Approximate values from a learned model for known or invented materials.

We ran ML-DFT-r2SCAN on Bi2NbScP2 (space group P2/m) and found that its hyperbolic bandwidth is 0.082 eV.
When Fr2KSbI6 (space group Fm-3m) is calculated with ML-DFT-HSE06, the predicted minimum direct band gap is 2.97 eV.
When the (10-14) surface of Gd2MgRuO6 (space group R-3) is calculated with ML-DFT-r2SCAN, the isotropic surface stress f (tensile positive) is 0.99 N/m.
We ran ML-DFT-r2SCAN on Ag2ZrB2 (space group I4/mmm) and found that its reflection dip wavelength λ_dip is 476 nm.
When Sr6PoGe2O9 (space group C2) is calculated with ML-r²SCAN+rVV10, the E(VB) − E(VB−1) is 0.071 eV.
When Ga2Li2Se3O (space group P3m1) is calculated with ML-DFT-r2SCAN, the theoretical minimum κ_L is 0.671 W/mK.
We ran ML-r²SCAN+rVV10 with HSE06 band edges on a tantalum nitride (10-10) [P-6m2] contact on tricalcium tungstate (010) [P2_1/c] (remark: this method failed a lab check) and found that its p-type Schottky barrier is 3.77 eV.
We ran ML-DFT-r2SCAN on ScCa8Pd4 (space group C2/m) (remark: probably metallic, and in good metals electrons carry most of the heat) and found that its theoretical minimum κ_L is 0.455 W/mK.